These calculated values have been blurred a little, so none is exact

wurtzite GaN (P63mc), arsenic on the nitrogen site next to a phosphorus atom occupying a nitrogen site by approximate HSE06 → thermodynamic +2/+1 level above the valence band 0.61 eV